# Machine-learning estimates for possibly hypothetical materials (not first-principles results)

With ML-r2SCAN+rVV10 with HSE06 band edges, we obtain for a Mo(110) coating on MgCO$_{3}$(10$\bar{1}$4) an electron barrier of 2.32 eV.
Calculations on a Cu(001) coating on YF$_{3}$(010) with ML-r2SCAN+rVV10 with HSE06 band edges yield an electron barrier of 3.67 eV.